MgPd₂Au (space group Fm3̄m, No. 225), (110) face
functional: ML-r²SCAN
surface formation energy: 1.33 J/m²

TaPt₂/GaAs (110) Schottky contact
functional: ML-r2SCAN with HSE06 band edges
remark: this method failed a lab check
Schottky barrier height for electrons: 0.59 eV